Machine-learning estimates for possibly hypothetical materials (not first-principles results)

A substitutional N impurity at the O site in V2O5 in Pmmn (at the allowed chemical potentials that minimize its formation energy) was studied in ML-r2SCAN+rVV10 with HSE06 band edges (remark: further charges may be stable), where its formation energy for EF in the middle of the band gap equals 3.52 eV.
A substitutional Ge impurity at the S site in CuCsS2 in Cmcm was studied in an ML model of the study of a defect (r2SCAN+rVV10, against HSE06's band edges) (remark: further charges may be stable), where its defect formation energy for a midgap Fermi level, minimized over the allowed atomic chemical potentials equals 2.12 eV.
A substitutional Sb impurity at the Te site in ZrGeTe4 in Cmc2_1 (at the allowed chemical potentials that minimize its formation energy) was studied in ML-r2SCAN+rVV10 with HSE06 band edges (remark: further charges may be stable), where its formation energy for EF in the middle of the band gap equals 0.61 eV.
Within ML-r2SCAN+rVV10 with HSE06 band edges, an In-on-S antisite defect in In5KS7 in P2_1/m (at the allowed chemical potentials that minimize its formation energy) (remark: further charges may be stable) is found to have a formation energy for EF in the middle of the band gap of 1.25 eV.
Within ML-r2SCAN+rVV10 with HSE06 band edges, a substitutional Al impurity at the Mg site in CdMg3Te4 in P-4m2 (at the allowed chemical potentials that minimize its formation energy) (remark: further charges may be stable) is found to have a formation energy for EF in the middle of the band gap of 0.02 eV.
Within ML-r2SCAN with HSE06 band edges, a Mo monovacancy in MoCaBa2O6 in P2_1/c (at the allowed chemical potentials that minimize its formation energy) (remark: further charges may be stable) is found to have a formation energy for EF in the middle of the band gap of 6.67 eV.
Within ML-r2SCAN+rVV10 with HSE06 band edges, a Cd monovacancy in Cd4Te3S in R3m (at the allowed chemical potentials that minimize its formation energy) (remark: further charges may be stable) is found to have a formation energy for EF in the middle of the band gap of 1.27 eV.
Within ML-r2SCAN with HSE06 band edges, an O monovacancy in WVScO7 in C2/m (at the allowed chemical potentials that minimize its formation energy) (remark: further charges may be stable) is found to have a formation energy for EF in the middle of the band gap of 0.48 eV.
A substitutional Co impurity at the Ca site in ZnCaSrP2 in Cmc2_1 (at the allowed chemical potentials that minimize its formation energy) was studied in ML-r2SCAN with HSE06 band edges (remark: further charges may be stable), where its formation energy for EF in the middle of the band gap equals 1.67 eV.
Within an ML model of the study of a defect (r2SCAN, against HSE06's band edges), a substitutional Mo impurity at the Mg site in ZrMnMgS4 in Imma (remark: further charges may be stable) is found to have a defect formation energy for a midgap Fermi level, minimized over the allowed atomic chemical potentials of 0.30 eV.
Within an ML model of the study of a defect (r2SCAN, against HSE06's band edges), H in an interstitial position in InN in P6_3mc (remark: further charges may be stable) is found to have a defect formation energy for a midgap Fermi level, minimized over the allowed atomic chemical potentials of 0.17 eV.
Within an ML model of the study of a defect (r2SCAN, against HSE06's band edges), a substitutional Na impurity at the In site in GaInAsP in R3m (remark: further charges may be stable) is found to have a defect formation energy for a midgap Fermi level, minimized over the allowed atomic chemical potentials of 2.13 eV.